Zr$_3$SnGe$_2$Ru$_3$ [P6/mmm]
functional: ML-r2SCAN
DOS at E$_F$: 0.58 per eV per atom